Properties predicted by machine learning for materials that may not exist:

[ML-r2SCAN] Zr-Ta-Ti compound Zr₃Ta₅Ti₁₀ (C2/m, #12): unscreened plasma frequency = 2.45 eV
[ML-r2SCAN] Mg4Zn2N (I41/amd), (112) surface: vacuum work function = 3.43 eV
[ML-r2SCAN] Cd(NH₃)F₂ (P1̄, #2): bulk modulus = 41.8 GPa
[ML-r2SCAN+rVV10] silver cadmium tin telluride (Ag₂CdSnTe₄) (I4̄, #82), (100) facet: surface energy = 0.50 J/m²
[ML-r2SCAN+rVV10] CeBr3I (Cc): effective mass (holes) = 4.2 m_e
[ML-r2SCAN] cobalt disilicide (CoSi₂) (Pnma, #62), neutral vacant Si site, at the Si-rich extreme: formation energy = 2.07 eV
[ML-r2SCAN] La-Rh-In compound La₅Rh₂In₂ (Cmce, #64): electrical resistivity at 300 K = 205 micro-ohm cm
[ML-r2SCAN] titanium nitride (Ti₄N) (Cmce, #64), (011) facet: vacuum work function = 3.93 eV
[ML-HSE06] magnesium tungsten oxide (Mg₃WO₆) (R3, #146): electronic part of the relative permittivity (εel) = 3.72
[an ML model of a dielectric-dependent hybrid+SOC] SrZr0.25Ti0.75O3/La0.5Bi0.5LuO3 on PrScO3(001) (remark: this method failed a lab check): conduction band lineup (second layer measured from the first layer) = 1.15 eV
[ML-r2SCAN] Ba-Cu compound Ba₅Cu (P4/mmm, #123): formation energy = 0.01 eV per atom
[ML-r2SCAN+U] BaZnHg2I4F4 (P2): effective mass (holes) = 1.61 m_e
[ML-HSE06] Pr6TeO12 (R-3), (0001) surface, from the bulk band edges (remark: 4f levels left out): ionization potential (IP) = 6.74 eV
[ML-HSE06+SOC] In₀.₆₈₇₅Ga₀.₃₁₂₅As/In₀.₁₈₇₅Al₀.₈₁₂₅As heterojunction grown on InP(001) (remark: this method failed a lab check): conduction band lineup (second layer measured from the first layer) = 0.88 eV
[ML-HSE06] H₂₉C₁₈N₂O₄ (P4̄3m, #215): electronic part of the relative permittivity (εel) = 2.41
[ML-r2SCAN] Ta-Ga compound Ta₅Ga₃ (I4/mcm, #140), paired Ga-on-Ta and Ta-on-Ga antisites, charge: 0: formation energy of a pair of neighbouring anti-site defects = 2.46 eV